Estimates, from a fitted model

IF3 (room temperature) — ML-estimated static dielectric constant: 4.14
Y2DyBrO4 (room temperature) — ML-estimated static dielectric constant: 14.0
Zn3V2Al6Tb2O20 (room temperature) — ML-estimated static dielectric constant: 13.6
Ce0.0125Hf0.25Zr0.2375Ti0.25Sn0.25O2 (room temperature) — ML-estimated static dielectric constant: 35.4